Predictions of a model fitted to DFT

Formula & Space group & System & Functional & Remark & Acceptor ionization energy (0/-) [eV] \\
\hline
orthorhombic yttrium oxytungstate & No. 19 & Ga$_\text{O}$ defect & ML-r2SCAN with HSE06 band edges & further charges may be stable & 3.95 \\